Rough figures, taken from calculations and perturbed at random.

Density functional theory with approximate r2SCAN puts the highest TS energy among impurity hops for diffusion of Sc-site Y via Sc vacancies in Sc2O3 (Ia-3, No. 206, bixbyite, q=-3) at 2.90 eV.
Evaluating the highest TS energy among impurity hops for diffusion of W-site Ga via W vacancies in W (Im-3m, No. 229, bcc) with approximate r2SCAN gives about 0.16 eV.
Density functional theory with approximate r2SCAN puts the highest TS energy among impurity hops for diffusion of O-site S via O vacancies in Y3Al5O12 (Ia-3d, No. 230, garnet, q=0) (remark: At the highest saddle the closed shell isn't the lowest electronic state) at about 2.87 eV.
Property: highest TS energy among impurity hops; system: Mn migration by the vacancy mechanism in ZrN (Fm-3m, rock-salt, on Zr's site, paired with a vacancy of Zr) (remark: The lowest form has the vacancy as far from the guest as the definition allows, so they may repel, and be kept together only by the definition); approximate r2SCAN value: 1.19 eV.
Next is Sn migration by the vacancy mechanism in TiN (Fm-3m, rock-salt, on Ti's site, paired with a vacancy of Ti), where approximate r2SCAN puts the highest TS energy among impurity hops at about 2.57 eV.
The approximate HSE06 value of the highest TS energy among impurity hops for diffusion of F-site O via F vacancies in YF3 (Pnma, No. 62, orthorhombic, q=0) is about 0.09 eV.
Approximate r2SCAN | diffusion of Sc-site Ca via Sc vacancies in Sc2O3 (Ia-3, No. 206, bixbyite, q=-4) (remark: The guest and the vacancy have formal charges of one sign, so they may repel, and be kept together only by the definition) | highest TS energy among impurity hops | 1.6 eV
Note that the approximate HSE06 highest TS energy among impurity hops for diffusion of O-site N via O vacancies in SiO2 (P3_221, No. 154, α-quartz, q=+1) (remark: r2SCAN's barrier changed by -0.33 eV from the smaller supercell to the larger, so it may not be converged in the cell's size; In r2SCAN a form with the empty site further from the guest, or the host further rearranged, lies up to 1.1 eV below the lowest compact form; The r2SCAN search in 72 sites also met a path whose top is at only about 3.4 eV) is 4.6 eV.
[approximate r2SCAN] The highest TS energy among impurity hops for Sn migration by the vacancy mechanism in GeO2 (P42/mnm, rutile, on Ge's site, paired with a vacancy of Ge, charge -4) is about 2.85 eV.
Turning to diffusion of Se-site Cl via Se vacancies in ZnSe (F-43m, No. 216, zinc-blende, q=+3) (remark: The guest and the vacancy have formal charges of one sign, so they may repel, and be kept together only by the definition), the approximate HSE06 highest TS energy among impurity hops amounts to 0.75 eV.
Question: For diffusion of S-site Cl via S vacancies in WS2 (P6_3/mmc, No. 194, bulk 2H, q=+1) (remark: At the highest saddle the closed shell isn't the lowest electronic state), what is the highest TS energy among impurity hops in approximate HSE06? Answer: 2.7 eV.
